Rough figures, taken from calculations and perturbed at random.

With exchange and correlation described by approximate DFT-HSE06, the barrier to migration along the (0 0 1) plane for Ni diffusing interstitially in molybdenum disulphide (P63/mmc, bulk 2H, neutral charge state) is 1.26 eV.
In the case of Al diffusing interstitially in silicon nitride (P63/m, β-phase, 1+ charge state), the E_m along [0 0 1] from approximate DFT-r2SCAN is about 0.6 eV.
Approximate DFT-HSE06 3D migration energy barrier E_m for Ca diffusing interstitially in zinc telluride (2+ charge state): 1.2 eV.
Going by approximate DFT-r2SCAN, the E_m along [0 1 0] for F migration by the vacancy mechanism in Al2O3 (C2/m, θ-phase, on O's site, paired with a vacancy of O, charge +3) (remark: The guest and the vacancy have formal charges of one sign, so they may repel, and be kept together only by the definition) should be 2.0 eV.
For reference, the approximate DFT-HSE06 3D migration energy barrier E_m for Mo migration by the interstitial mechanism in BAs (F-43m, zinc-blende, charge +1, unpaired electrons: 1) (remark: If the spin changes on the way, to 3 unpaired electrons, the barrier in r2SCAN could be as low as 3.10 eV; If the spin changes on the way, to 3 unpaired electrons, the barrier in HSE06 could be as low as 3.05 eV) is 3.1 eV.
In the case of Ti-vacancy-assisted migration of Ti-site Mo in titanium disilicide (Fddd, C54) (remark: In r2SCAN the search met a form with two or more host atoms on other elements' sites, 1.2 eV under the path's top), the 3D migration energy barrier E_m from approximate DFT-r2SCAN is 4.77 eV.
The 3D migration energy barrier E_m obtained with approximate DFT-HSE06 for Br migration by the interstitial mechanism in ZnS (F-43m, zinc-blende, charge +1) is 0.9 eV.
The table lists the approximate DFT-HSE06 3D migration energy barrier E_m for Cu diffusing interstitially in indium(III) oxide (Ia-3, bixbyite, 2+ charge state, unpaired electrons: 1) as about 0.01 eV.
The entry for Ta migration by the interstitial mechanism in WSe2 (P63/mmc, bulk 2H, charge 0, unpaired electrons: 5) (remark: If the spin changes on the way, to 1 unpaired electrons, the barrier in r2SCAN could be as low as 1.43 eV; If the spin changes on the way, to 3 unpaired electrons, the barrier in r2SCAN in the smaller cell could be as low as 1.36 eV) records the approximate DFT-r2SCAN barrier to migration along the (0 0 1) plane as about 1.77 eV.
For the 3D migration energy barrier E_m of P migration by the interstitial mechanism in AlN (P63mc, wurtzite, charge -1), approximate DFT-r2SCAN yields about 1.5 eV.
Estimated E_m along [0 0 1] for Ga diffusing interstitially in hafnium orthosilicate (I41/amd, zircon-type, 1+ charge state) (approximate DFT-HSE06): about 0.31 eV.
For N diffusing interstitially in gallium(III) oxide (C2/m, β-phase, 1+ charge state, unpaired electrons: 2) (remark: If the spin changes on the way, to 0 unpaired electrons, the barrier in r2SCAN could be as low as 1.16 eV, or lower if opposite spins part; If the spin changes on the way, to 0 unpaired electrons, the barrier in HSE06 could be as low as 1.17 eV, or lower if opposite spins part; In r2SCAN, in the smaller cell, this record's own spin lies at only 1.11 eV at the highest saddle of the path with 0 unpaired electrons), the E_m along [0 1 0] expected from approximate DFT-HSE06 is about 2.1 eV.
Our approximate DFT-r2SCAN estimate of the E_m along [1 1 0] for Ti-vacancy-assisted migration of Ti-site Ni in titanium disilicide (Fddd, C54) is about 3.79 eV.
The value we adopt for the approximate DFT-r2SCAN 3D migration energy barrier E_m of La diffusing interstitially in magnesia (3+ charge state) (remark: In r2SCAN a form with the displaced host atom further from the guest, or the host further rearranged, lies up to 0.9 eV below the lowest compact form; The r2SCAN search in 128 sites also met a path whose top is at only about 2.7 eV) is 4.93 eV.
The entry for Hf migration by the interstitial mechanism in InP (F-43m, zinc-blende, charge +2) records the approximate DFT-r2SCAN 3D migration energy barrier E_m as 1.50 eV.
The E_m along [0 1 0] that approximate DFT-HSE06 assigns to Ru diffusing interstitially in aluminum oxide (C2/m, θ-phase, 1+ charge state, unpaired electrons: 1) is about 0.96 eV.
As for Sn diffusing interstitially in gallium(III) phosphide (neutral charge state), the 3D migration energy barrier E_m with approximate DFT-r2SCAN comes out at 1.15 eV.
In approximate DFT-HSE06, the E_m along [0 0 1] associated with Au migration by the interstitial mechanism in TiO2 (P42/mnm, rutile, charge +3) (remark: The test that the top is a first-order saddle didn't settle) is 0.9 eV.
